ML-r2SCAN+rVV10 with HSE06 band edges predicts that the Ir (111)/X1 oxyorthosilicate-structured La2SiO5 (−101) interface has an electron barrier of 3.49 eV.
ML-r2SCAN+rVV10 with HSE06 band edges predicts that the Zn (0001)/Sn-terminated orthorhombic perovskite-structured CaSnO3 (010) interface has an electron barrier of 1.14 eV.
ML-r2SCAN+rVV10 with HSE06 band edges predicts that Cu(001) on ZrO2(111) (baddeleyite structure) has an electron barrier of 1.26 eV.
ML-r2SCAN+rVV10 with HSE06 band edges predicts that Re(0001) on CaMoO4(112) (scheelite structure) has an electron barrier of 0.74 eV.
ML-r2SCAN+rVV10 with HSE06 band edges gives the TiN (001)/fluorite-structured CeO2 (111) interface an electron barrier of 0.72 eV.
ML-r2SCAN+rVV10 with HSE06 band edges gives the Ni (111)/orthorhombic perovskite-structured YAlO3 (001) interface an electron barrier of 3.55 eV.
ML-r2SCAN+rVV10 with HSE06 band edges gives the CoAl (110)/TiO2 (110) (rutile type) interface an electron barrier of 0.36 eV.
ML-r2SCAN+rVV10 with HSE06 band edges gives the Zn (0001)/monazite-structured LaPO4 (010) interface an electron barrier of 3.33 eV.
ML-r2SCAN+rVV10 with HSE06 band edges gives the Au (111)/rutile-structured MgF2 (100) interface an electron barrier of 3.25 eV.
ML-r2SCAN+rVV10 with HSE06 band edges predicts that the Ag (001)/scheelite-structured BaWO4 (001) interface has an electron barrier of 1.94 eV.
ML-r2SCAN+rVV10 with HSE06 band edges gives Pd(001) on LiF(001) (rock salt structure) an electron barrier of 6.48 eV.
ML-r2SCAN+rVV10 with HSE06 band edges predicts that Pd(111) on YVO4(100) (zircon structure) has an electron barrier of 0.81 eV.